Approximate values from a learned model for known or invented materials (not calculations).

[ML-r2SCAN] monoclinic Nb2TeO5I6 [No. 5]: electronic permittivity by r2SCAN = 6.01
[ML-r2SCAN+U and HSE06] rhombohedral Ca3NiTiO6 [No. 167]: electronic permittivity = 4.09
[ML-r2SCAN] rhombohedral BiGaSe3 [No. 160]: electronic permittivity by r2SCAN = 10.9
[ML-r2SCAN+U and HSE06] monoclinic K3Sb3O8 [No. 5]: electronic permittivity = 3.57
[ML-r2SCAN and r2SCAN+rVV10] Li2HgSnO2S2 [Fmm2]: electronic permittivity = 5.13
[ML-r2SCAN] cubic ordered MgSe0.75S0.25 [No. 215]: electronic permittivity = 4.10
[ML-r2SCAN] orthorhombic K2PtSeS [No. 44]: electronic permittivity by r2SCAN = 5.31
[ML-HSE06] orthorhombic Ca2MgBi2 [No. 36]: electronic permittivity = 10.8
[ML-r2SCAN] monoclinic AgScO2 [No. 13]: electronic permittivity = 5.38
[ML-r2SCAN] triclinic C24H37AuCl4O10 [No. 2]: electronic permittivity = 2.94
[ML-r2SCAN] YAuS2 [Pnma]: electronic permittivity by r2SCAN = 6.51
[ML-HSE06] triclinic B4Bi2O9 [No. 1]: electronic permittivity = 3.55